Learned estimates of DFT results:

Within ML-r2SCAN+rVV10, the ML WSe2/NiAl(110) interface is found to have a unrelaxed work of separation of 0.57 J/m².
Within ML-r2SCAN, quasi-harmonic to first order, Y2Rh3Ir2B4 [Fmmm] is found to have a mean linear thermal expansion at 300 K by r2SCAN of 7.3 10⁻⁶/K.
PdMo16W15 [F-43m] was studied in ML-r2SCAN, where its shear modulus equals 131 GPa.
Within ML-r2SCAN, Pt4Fe3Ge [Cmmm] is found to have a resistivity at 300 K of 16.0 μΩ cm.
Si(110) contacted by CuGa2, with Ge segregated at the interface was studied in ML-r2SCAN, where its interface energy equals 0.77 J/m².
Within ML-r2SCAN+rVV10, BaLaOx glass (Ba:La = 50:50) (remark: a learned potential made the glass) is found to have a formation energy of -3.24 eV/atom.
Within ML-HSE06, the (101) surface plane of dolerophanite (Cu2O5S) (from the bulk band edges) is found to have an ionization potential of 8.47 eV.
Within ML-r2SCAN+rVV10 with HSE06 band edges, P-4m2 Ga2AsP(100) [zincblende (110)] on Fdd2 Au2O3(110), fit 2 is found to have a valence offset (film less substrate) of 0.88 eV.